Machine-learning estimates, not calculations

SrNb2O6(010)/SiC(110) (F-43m) by estimated r²SCAN+rVV10 → work of separation 1.91 J/m²
TaS2(0001)/PdS2(001) by estimated r²SCAN+rVV10 (remark: this method failed a lab check: work of separation) → work of separation 0.37 J/m²
N-terminated TaN(10−12) (tungsten carbide type)/Sr(001) interface by estimated r²SCAN+rVV10 (remark: this method has passed no lab check, and failed one on pairs that react) → work of separation 1.96 J/m²
HfTe5(010)/RuAl2(001) by estimated r²SCAN+rVV10 (remark: this method failed a lab check: work of separation) → work of separation 0.91 J/m²
P4/mmm FePt(100) on Im-3m Nb(110) by estimated r²SCAN+rVV10 → work of separation 5.22 J/m²
Al-terminated 211 MAX-structured Ti2AlC(0001)/K(110) interface by estimated r²SCAN+rVV10 (remark: this method has passed no lab check, and failed one on pairs that react) → work of separation 0.73 J/m²
CoAl(110)/cubic TaN(100) by estimated r²SCAN+rVV10 → work of separation 2.96 J/m²
I4/mcm Ta2Si(112) on P63/mmc Hf(0001) by estimated r²SCAN+rVV10 → work of separation 4.31 J/m²
ScPt(110)/MgWO4(010) by estimated r²SCAN+rVV10 (remark: this method failed a lab check: work of separation) → work of separation 1.15 J/m²
rhombohedral oxyfluoride-structured YOF(0001)/Au(001) interface by estimated r²SCAN+rVV10 (remark: this method failed a lab check: a work of adhesion's change between two substrates) → work of separation 0.47 J/m²
P21/m HfS3(001) on Fm-3m Rb2SnCl6(110) by estimated r²SCAN+rVV10 → work of separation 0.18 J/m²
I41md TaP(001) on I4/mmm Sr4As2O(110) by estimated r²SCAN+rVV10 (remark: this method failed a lab check: work of separation) → work of separation 1.31 J/m²
β-NaFeO2-structured MgSiN2(100)/CuZn(110) interface by estimated r²SCAN+rVV10 (remark: this method failed its lab check) → work of separation 1.64 J/m²
Fm-3m HfB12(110) on P4/mmm FeNi(001) by estimated r²SCAN+rVV10 → work of separation 5.78 J/m²
CoSi(100)/CsBr(110) by estimated r²SCAN+rVV10 (remark: this method failed a lab check: work of separation) → work of separation 0.46 J/m²
CaMg2Sb2(0001)/Mg4Nb2O9(0001) by estimated r²SCAN+rVV10 → work of separation 1.04 J/m²
CuS2(110)/cubic GeTe(100) by estimated r²SCAN+rVV10 (remark: this method failed a lab check: work of separation) → work of separation 0.54 J/m²
NbSe3(001)/NbGe2(10-10) by estimated r²SCAN+rVV10 → work of separation 1.59 J/m²
Cs2P3(100)/Sr2Si(100) by estimated r²SCAN+rVV10 → work of separation 0.39 J/m²
F-43m ErNiSb(110) on Pnnm CaBr2(110) by estimated r²SCAN+rVV10 → work of separation 0.65 J/m²
Pm-3m NiAl(110) on P3121 Te(10-10) by estimated r²SCAN+rVV10 (remark: this method failed a lab check: work of separation) → work of separation 1.34 J/m²
IrO2(100)/TaB2(0001) by estimated r²SCAN+rVV10 → work of separation 5.33 J/m²
Fm-3m ErSb(100) on Pm-3m Ni3Ge(111) by estimated r²SCAN+rVV10 → work of separation 2.11 J/m²
β-W(100)/ZrSi2(010) by estimated r²SCAN+rVV10 → work of separation 5.59 J/m²